# Machine-learning estimates for real and hypothetical materials

Formula  Symmetry  Case  Theory  Remark  Result
SrFeBrO$_{6}$  P312, no. 149  -  ML-r²SCAN+U  without LO-TO splitting  highest zone-center phonon frequency 701 cm⁻¹
HfP2  P6/mmm  (21-32) surface  ML-RPBE  -  adsorption energy of OH by RPBE -0.90 eV
C2H10O3S  I212121  (110) surface  ML-r2SCAN meta-GGA  -  adsorption energy of H2O by r2SCAN -0.62 eV
Sr$_{2}$MgO$_{2}$(SO$_{4}$)  P2$_{1}$, no. 4  V$_{\mathrm{O}}$, under the most favorable growth conditions for the defect  ML-r²SCAN with HSE06 band edges  further charges may be stable  formation energy with Fermi level in mid gap 1.14 eV
SiO$_{2}$/HfO$_{2}$ (amorphous, oxide dipole layer with Ba/Tl = 75/25)  -  -  ML-r2SCAN meta-GGA  a learned potential made the glass; this method failed a lab check; the HfO2 is largely crystalline  threshold shift -1.325 V
Ca$_{3}$Zn$_{2}$GaSn$_{3}$Pt$_{6}$  P2/m, no. 10  -  ML-r2SCAN meta-GGA  -  shear modulus 26.6 GPa
FrRb$_{3}$B$_{4}$As$_{3}$S$_{6}$  P2$_{1}$, no. 4  -  ML-HSE06 hybrid DFT  -  electronic permittivity 3.69
amorphous Si59Ti17Pd17Sr7 oxide  -  -  ML-r²SCAN+rVV10  a learned potential made the glass  formation energy -2.79 eV/atom
BaCuSb2O7  P21/c  -  ML-r²SCAN and HSE06  -  static dielectric constant 10.8
Mg$_{3}$NF$_{3}$ (100)/GaAs (111)A heterojunction, fit 2  -  -  ML-r²SCAN+rVV10 with HSE06 band edges  -  valence offset (film less substrate) -2.86 eV
KTa$_{13}$AsO$_{21}$  P$\bar{3}$1c, no. 163  -  ML-r2SCAN meta-GGA  -  shear modulus 73 GPa
C$_{6}$H$_{14}$I$_{4}$N$_{2}$O$_{2}$Zn  P$\bar{1}$, no. 2  -  ML-r²SCAN+rVV10  -  mean electron effective mass 3.1 electron masses
Sr$_{6}$Y$_{2}$O$_{9}$  P$\bar{3}$m1, no. 164  -  ML-r2SCAN meta-GGA  -  predicted band gap 3.85 eV
Pt$_{5}$Cu  Amm2, no. 38  -  ML-DFT (PBEsol)  -  resistivity at 300 K 15.9 μΩ cm
CsSc$_{2}$SbTe$_{2}$  P$\bar{3}$m1, no. 164  calculated at 300 K  ML-r2SCAN meta-GGA  -  isotopically pure lattice thermal conductivity 2.61 W/(m K)
MgZnTe$_{2}$  I$\bar{4}$2d, no. 122  calculated at 300 K  ML-r²SCAN+rVV10  -  isotopically pure lattice thermal conductivity 11.7 W/(m K)